# Surrogate-model predictions (not first-principles results)

Q: What does ML-r²SCAN with HSE06 band edges give for a F-on-O substitution in Al₂SiO₅ (P-1) (in the growth limit that most favours this defect) (remark: further charges may be stable)?
A: The formation energy with Fermi level at valence band top (charge 0) is 3.23 eV.

Q: What does ML-r²SCAN with HSE06 band edges give for a Se-on-S substitution in AgPS (Pnma) (in the growth limit that most favours this defect) (remark: further charges may be stable)?
A: The formation energy with Fermi level at valence band top (charge 0) is 0.11 eV.

Task: estimate the ML-r²SCAN with HSE06 band edges result for a Ho-on-Zn substitution in BaZn₂As₂ (Pnma) (in the growth limit that most favours this defect) (remark: further charges may be stable).
Answer: formation energy with Fermi level at valence band top (charge 0) 2.14 eV

Task: estimate the ML-r²SCAN with HSE06 band edges result for a Zr-on-Mn substitution in Ba₃Mn₂TiO₉ (P6₃/mmc) (in the growth limit that most favours this defect) (remark: further charges may be stable).
Answer: formation energy with Fermi level at valence band top (charge 0) 1.03 eV

Task: estimate the ML-r²SCAN with HSE06 band edges result for B on La's site in CaLaO(BO3) (Ccc2) (in the growth that favours it most) (remark: further charges may be stable).
Answer: formation energy with Fermi level at valence band top (charge 0) 2.61 eV

Task: estimate the ML-r²SCAN with HSE06 band edges result for a Li-on-Ca substitution in SrCa₂O₃ (Imm2) (in the growth limit that most favours this defect) (remark: further charges may be stable).
Answer: formation energy with Fermi level at valence band top (charge 0) 1.46 eV

Task: estimate the ML-r²SCAN with HSE06 band edges result for a native Se interstitial in Mg₂SnSe₄ (Pnma) (in the growth limit that most favours this defect) (remark: further charges may be stable).
Answer: formation energy with Fermi level at valence band top (charge 0) 1.41 eV

Task: estimate the ML-r²SCAN with HSE06 band edges result for a Sn-on-As substitution in CaZn₂As₂ (P-3m1) (in the growth limit that most favours this defect) (remark: further charges may be stable).
Answer: formation energy with Fermi level at valence band top (charge 0) 1.37 eV